crystal	symmetry	case	method	remark	result
PtAl2 on Si(001), with segregated O	-	-	ML-r2SCAN meta-GGA	-	interface energy 0.1 J/m^2
La3InO6	Cmc21	neutral O vacancy, O-rich	ML-r2SCAN meta-GGA	-	ΔE_f 3.7 eV
β-AlGa₀.₅In₀.₅O₃/β-Ga₁.₅Al₀.₅O₃ interface grown on β-Ga₂O₃(001)	-	-	an ML model of a dielectric-dependent hybrid with spin–orbit coupling	this method failed a lab check	CBO (β-Al₀.₅Ga₁.₅O₃ relative to β-AlIn₀.₅Ga₀.₅O₃) 0.2 eV
Ba₃GeAs₄	Pnma	-	ML-r2SCAN+rVV10	-	hole mass 0.7 m_e
Ta₇Ru	Pm-3	-	ML-r2SCAN meta-GGA	-	formation energy per atom -0.1 eV/atom
NaHg₂O₂Br	Cm	-	ML-r2SCAN meta-GGA	-	hole mass 2.0 m_e
LiBC₄O₈	Pnma	-	ML-GW (G₀W₀@r2SCAN)	-	estimated VBM–CBM gap 7.5 eV
amorphous Fe65Zr21Si14	-	-	ML-r2SCAN meta-GGA	a learned potential made the glass	dens. 7.0 g/cm³
AlSb₀.₈₇₅As₀.₁₂₅/AlSb interface grown on CdTe(001)	-	-	ML-HSE06 with spin–orbit coupling	this method failed a lab check	CBO (AlSb relative to AlAs₀.₁₂₅Sb₀.₈₇₅) 0.1 eV
Ag (001) in contact with IrSi (010)	-	-	ML-r2SCAN+rVV10	this method failed a lab check	W_sep 2.5 J/m^2
Fm-3m CaSe (100) with a Pm-3m KMgF₃ (110) overlayer	-	-	ML-r2SCAN+rVV10	this method failed a lab check	W_sep 0.5 J/m^2
Cd3Al7B12	P31m	-	ML-r2SCAN meta-GGA	-	formation energy per atom -0.1 eV/atom
KCdTaO4	I4mm	-	ML-r2SCAN meta-GGA	-	hole mass 2.2 m_e
Mo₃Zn/amorphous HfSiO₄	-	-	ML-r2SCAN meta-GGA	a learned potential made the glass; this method failed a lab check	metal gate effective work function 4.1 eV
Ca	P6₃/mmc	single copper impurity atom	ML-r2SCAN meta-GGA	-	heat of solution with respect to the pure elemental solute 0.6 eV
VAs₂	C2/m	(10-1) surface	ML-r2SCAN+rVV10	-	vacuum work function 5.1 eV